Rough figures, taken from calculations and perturbed at random

approximate HSE06 run on α-tin(II) oxide in P4/nmm, nitrogen substituting for oxygen neighboring nitrogen substituting for oxygen finished: pairing energy (neutral defects, isolated defects minus complex) = -0.7 eV
approximate HSE06 run on 2H-moly disulfide, nitrogen substituting for sulfur neighboring selenium substituting for sulfur (remark: N_S–Se_S(-1) has its parts in two layers) finished: pairing energy ((N_S-Se_S)^- from N_S^- + Se_S^0, isolated defects minus complex) = -0.1 eV
approximate HSE06 run on GaSb (gallium(III) antimonide), tellurium substituting for antimony neighboring zinc substituting for gallium finished: pairing energy (EF at midgap, isolated defects minus complex) = 0.29 eV
approximate HSE06 run on monoclinic gallium sesquioxide, iron substituting for gallium neighboring zinc substituting for gallium finished: pairing energy ((Fe_Ga-Zn_Ga)^+ from Fe_Ga^0 + Zn_Ga^+, isolated defects minus complex) = 0.15 eV
approximate HSE06 run on GaAs (gallium monoarsenide), beryllium substituting for gallium neighboring hydrogen in an interstitial position finished: pairing energy ((Be_Ga-H_i)^0 from Be_Ga^- + H_i^+, isolated defects minus complex) = 0.68 eV
approximate HSE06 run on InGaZnO4 (indium gallium zinc oxide) in P2/m, aluminum substituting for gallium neighboring an indium-site vacancy, compositionally ordered alloy (remark: Al_Ga–v_In can rearrange into a lower defect) finished: pairing energy (EF at midgap, isolated defects minus complex) = 0.22 eV
approximate HSE06 run on HfSiO4 in I41/amd, Al on Si's site next to Al on Si's site finished: pairing energy ((Al_Si-Al_Si)^2- from Al_Si^- + Al_Si^-, isolated defects minus complex) = -0.23 eV
approximate HSE06 run on GaN (gallium mononitride), boron substituting for gallium neighboring fluorine substituting for nitrogen finished: pairing energy (neutral defects, isolated defects minus complex) = 1.36 eV
approximate HSE06 run on zinc-blende CdTe in F-43m, Na on Cd's site next to a vacancy of Cd finished: pairing energy (neutral defects, isolated defects minus complex) = 1 eV
approximate HSE06 run on alpha-quartz SiO2 in P3221, Zr on Si's site next to interstitial F (remark: Zr_Si–F_i can rearrange into a lower defect; F_i can rearrange into a lower defect) finished: pairing energy ((Zr_Si-F_i)^0 from Zr_Si^0 + F_i^0, isolated defects minus complex) = 0.54 eV
approximate HSE06 run on m-hafnium(IV) oxide, lanthanum substituting for hafnium neighboring an oxygen-site vacancy finished: pairing energy ((La_Hf-V_O)^+ from La_Hf^- + V_O^2+, isolated defects minus complex) = 1.31 eV
approximate HSE06 run on β-trisilicon tetranitride in P6_3/m, hydrogen in an interstitial position neighboring oxygen in an interstitial position finished: pairing energy ((H_i-O_i)^+ from H_i^+ + O_i^0, isolated defects minus complex) = 0.58 eV